# Predictions of a model fitted to DFT for known or invented materials (not calculations)

Q: What does ML-DFT-r2SCAN give for MnRh₃S₄ (space group P4̄3m)?
A: The mean linear thermal expansion at 300 K is 9 ppm/K.

Task: estimate the ML-r2SCAN+rVV10 with HSE06 band edges result for a cubic KCl (100)/trigonal La₂O₂S (0001) stack.
Answer: valence offset (film less substrate) -2.0 eV

Q: What does ML-r2SCAN+rVV10 give for TlDyP₂Se₆ (space group P2₁)?
A: The energy of formation is -0.7 eV per atom.

Q: What does ML-DFT-r2SCAN give for the Ba₂CuAu₆Sn(112̄) surface (space group C2/m)?
A: The work function is 3.6 eV.

Q: What does ML-r2SCAN with hybrid band edges give for amorphous Si0.8Zr0.2O2 on Ge (remark: a learned potential made the glass; this method failed a lab check)?
A: The electron barrier is 4.0 eV.

Task: estimate the ML-DFT-r2SCAN result for Cu₇GaAl₆O₁₄ (space group C2/m).
Answer: mean electron mass 0.8 electron masses

Q: What does ML-DFT-r2SCAN give for amorphous Si₃₄La₅.₅O₂₉N₃₁.₅ (remark: a learned potential made the glass)?
A: The static dielectric constant is 9.

Task: estimate the ML-DFT (LDA) result for the Hf₆ZrSc₄Ga₁₀N₂(102̄) surface (space group P2/m).
Answer: surface energy 1.8 J/m²

Q: What does ML-DFT-r2SCAN give for CaSc₁₁Au (space group C2/m)?
A: The bulk modulus is 53 GPa.

Task: estimate the ML-r2SCAN+rVV10 result for Na₂SrC₃ (space group P1̄) (temperature: 300).
Answer: mean lattice thermal conductivity with one isotope of each element at 300 K by the Boltzmann equation in r2SCAN 3.1 W/(m K)

Q: What does an ML model of the study of a defect (r2SCAN+rVV10, against HSE06's band edges, with one trapped carrier's self-interaction removed) give for Er_Mg in MgCdSiS₄ (space group I4̄) (remark: further charges may be stable)?
A: The defect's formation energy in mid-gap, under the growth that favours it is 0.8 eV.

Task: estimate the ML-DFT-r2SCAN result for the Na₂ZnSnS₄(103) surface (space group I4̄2m).
Answer: surface energy 0.4 J/m²